formula, space group, case, theory, remark, result
Na2CdTe2, Ibam, -, ML-r²SCANh, -, total (electronic + ionic) dielectric constant 11
YCuMgSe3 (1 0 0) surface, P21/m, from the bulk band edges, ML-DFT (r2SCAN), -, ionisation energy 5.4 eV
Ba3Ca9Cu2Pd, Pm-3m, "diffusion of interstitial barium, path: the easiest", ML-r²SCAN on a learned potential's paths, -, diffusion barrier 0.3 eV
AlCl2F, Immm, -, ML-r²SCAN+rVV10, -, estimated E_gap 5.9 eV
"melt-quenched amorphous boron-carbon (4 at.% B and 96 at.% C, 2.369 g/cc)", -, -, ML-r²SCAN+rVV10, a learned potential made the glass, Young's modulus 317 GPa
Cu3WO6 (2 2 1) surface, Pa-3, -, ML-RPBE, -, energy of carbon adsorption with the revised Perdew–Burke–Ernzerhof (RPBE) functional 3.6 eV
melt-quenched amorphous Si-Al-Mg-Sr-O (cation ratio Si:Al:Mg:Sr = 38:31:26:5), -, -, ML-DFT (r2SCAN), a learned potential made the glass, ΔE_form -3.0 eV per atom
MgNiCuIn, F-43m, -, ML-DFT (r2SCAN), -, estimated E_gap 0.0 eV
Sc4CoGe8 (0 0 1) surface, Pmm2, -, "ML-BEEF-vdW, on RPBE's structures", -, "ΔE_ads of H* (DFT, BEEF-vdW) -0.1 eV"
Ir(111) on BaSO4(001) (baryte structure), -, -, ML-r²SCAN+rVV10 with HSE06 band edges, -, n-type barrier height 4.8 eV
Hf3Si2 (111)/BeSe (110) stack, -, -, ML-r²SCAN+rVV10, this method failed a lab check, work of separation (WoS) 1.6 J m-2
VAsO5, Cc, (010) surface, ML-DFT (r2SCAN), -, ionisation energy 8.5 eV